Estimated by a model fitted to DFT

According to estimated HSE06, K on Ga's site next to Sb on Ga's site in zinc-blende GaSb in F-43m (remark: shallow levels aren't counted) has a transition level above valence band (0/-1) of 0.76 eV. At the estimated HSE06 level, Ta incorporated on the Zr sublattice next to B incorporated on the Zr sublattice (Ta_{Zr}–B_{Zr}) in m-zirconia (remark: shallow levels aren't counted) shows a transition level above valence band (-1/-2) of 4.92 eV. At the estimated HSE06 level, an O interstitial defect next to Fe incorporated on the Ga sublattice (Oᵢ–Fe_{Ga}) in GaN (gallium nitride) (remark: shallow levels aren't counted) shows a transition level above valence band (0/-2) of 2.51 eV. According to ML-estimated HSE06, the Pd–vacancy pair (V_{Si}–Pd_{Si}) in Si (silicon) (remark: shallow levels aren't counted) has a transition level above valence band (-1/-2) of 0.82 eV. According to estimated HSE06, C on Al's site next to interstitial vanadium (V, which isn't a vacancy) in α-Al2O3 in R-3c (remark: shallow levels aren't counted) has a transition level above valence band (+2/+1) of 3.76 eV. At the ML-HSE06 level, a Co interstitial defect next to Zr incorporated on the B sublattice (Coᵢ–Zr_{B}) in BN (boron nitride) in F4̄3m, #216 (remark: shallow levels aren't counted) shows a transition level above valence band (+1/0) of 3.89 eV. According to surrogate HSE06, Ti incorporated on the Ga sublattice next to an As-on-Ga antisite defect (Ti_{Ga}–As_{Ga}) in GaAs (gallium arsenide) (remark: shallow levels aren't counted) has a transition level above valence band (+1/0) of 0.85 eV. According to ML-HSE06, Sn incorporated on the Al sublattice next to B incorporated on the Al sublattice (Sn_{Al}–B_{Al}) in AlN (aluminum nitride) (remark: shallow levels aren't counted) has a transition level above valence band (+2/+1) of 0 eV.